Surrogate-model predictions

ML-r2SCAN+rVV10 run on film of cubic RhSi(111) on orthorhombic RuSb2(010) (remark: this method failed a lab check: work of separation) finished: work of separation = 2.88 J/m²
ML-r2SCAN+rVV10 run on Pm-3m HoHg(110) on Im-3m Fe(110) finished: work of separation = 3 J/m²
ML-r2SCAN+rVV10 run on Ni(001)/MgWO4(−111) interface (remark: this method failed a lab check: a work of adhesion's change between two substrates) finished: work of separation = 1.34 J/m²
ML-r2SCAN+rVV10 run on Pnma Pt3Ge2(100) on P21/m Zn3Mo2O9(001) (remark: this method failed a lab check: work of separation) finished: work of separation = 0.99 J/m²
ML-r2SCAN+rVV10 run on P213 RuSi(110) on C2/m ZnV2O6(001) finished: work of separation = 1.41 J/m²
ML-r2SCAN+rVV10 run on film of L12 ScRh3(110) on cubic AlP(110) (remark: this method failed a lab check: work of separation) finished: work of separation = 3.44 J/m²
ML-r2SCAN+rVV10 run on I-42d MgSiAs2(100) on P63/mmc MgMoN2(10-10) finished: work of separation = 1.76 J/m²
ML-r2SCAN+rVV10 run on film of trigonal Te(10-10) on rhombohedral ZnSnO3(11-20) finished: work of separation = 0.49 J/m²
ML-r2SCAN+rVV10 run on film of orthorhombic LaRh(010) on spinel ZnCr2O4(110) (remark: this method failed a lab check: work of separation) finished: work of separation = 2.11 J/m²
ML-r2SCAN+rVV10 run on film of orthorhombic Hf3AlN(001) on hexagonal Pm(0001) finished: work of separation = 2.59 J/m²
ML-r2SCAN+rVV10 run on film of fcc Pd(110) on hexagonal MgB2(10-11) finished: work of separation = 3.72 J/m²
ML-r2SCAN+rVV10 run on P21/c NdSe2(100) on P-3m1 BaMg2P2(10-11) finished: work of separation = 0.79 J/m²
ML-r2SCAN+rVV10 run on film of hexagonal Nb2AlC(0001) on orthorhombic Zn2SnO4(011) [spinel (111)] (remark: this method failed a lab check: work of separation) finished: work of separation = 4.39 J/m²
ML-r2SCAN+rVV10 run on Rh(001)/C-terminated W2C(110) interface (remark: this method has passed no lab check, and failed one on pairs that react) finished: work of separation = 4.32 J/m²
ML-r2SCAN+rVV10 run on Fm-3m Rb2O(111) on Pnma CaSnO3(010) finished: work of separation = 0.7 J/m²
ML-r2SCAN+rVV10 run on I4/mmm Pt2Si(100) on Imma Zn2SnO4(001) [spinel (100)] (remark: this method failed a lab check: work of separation) finished: work of separation = 1.66 J/m²
ML-r2SCAN+rVV10 run on film of orthorhombic Ir2Si(001) on cubic MgSe(100) (remark: this method failed a lab check: work of separation) finished: work of separation = 1.17 J/m²
ML-r2SCAN+rVV10 run on film of hexagonal Dy(10-10) on orthorhombic PdGe(101) finished: work of separation = 3.16 J/m²
ML-r2SCAN+rVV10 run on film of C49 ZrSi2(010) on orthorhombic ScAlN2(010) [wurtzite (10-10)] (remark: this method failed a lab check: work of separation) finished: work of separation = 2.29 J/m²
ML-r2SCAN+rVV10 run on film of orthorhombic BiTi8O7(010) on rhombohedral Ba3Nb2O8(01-12) (remark: this method failed a lab check: work of separation) finished: work of separation = 0.96 J/m²
ML-r2SCAN+rVV10 run on film of α-AlAsO4(10-12) on ferroelectric orthorhombic ZrO2(110) finished: work of separation = 1.72 J/m²
ML-r2SCAN+rVV10 run on film of WC-type MoP(0001) on C15 YNi2(111) finished: work of separation = 3.6 J/m²
ML-r2SCAN+rVV10 run on film of D03 LaMg3(110) on orthorhombic VB(010) finished: work of separation = 2.89 J/m²
ML-r2SCAN+rVV10 run on Pm-3m YMg(100) on I41/amd Sn(100) finished: work of separation = 2.33 J/m²
ML-r2SCAN+rVV10 run on film of cubic Ir(110) on C15 YPt2(100) finished: work of separation = 4.54 J/m²
ML-r2SCAN+rVV10 run on film of cubic LaZn(110) on orthorhombic Sc2Se3(001) (remark: this method failed a lab check: work of separation) finished: work of separation = 1.48 J/m²
ML-r2SCAN+rVV10 run on Ca(111)/SrO(110) interface (remark: this method failed a lab check: a work of adhesion's change between two substrates) finished: work of separation = 1.2 J/m²
ML-r2SCAN+rVV10 run on film of C40 NbGe2(10-10) on trigonal SiO2(01-11) (remark: this method failed a lab check: work of separation) finished: work of separation = 1.63 J/m²
ML-r2SCAN+rVV10 run on CuPd(110)/BeO(10−10) interface (remark: this method failed a lab check: a work of adhesion's change between two substrates) finished: work of separation = 0.91 J/m²
ML-r2SCAN+rVV10 run on film of rhombohedral Ti8C5(0001) on tetragonal V3B2(110) finished: work of separation = 5.54 J/m²
ML-r2SCAN+rVV10 run on Fm-3m Rb2S(110) on Fd-3m ZnAl2O4(110) finished: work of separation = 1.04 J/m²
ML-r2SCAN+rVV10 run on C2/m TaSb2(20-1) on P-1 HfZrO4(001) [baddeleyite (001)] (remark: this method failed a lab check: work of separation) finished: work of separation = 0.85 J/m²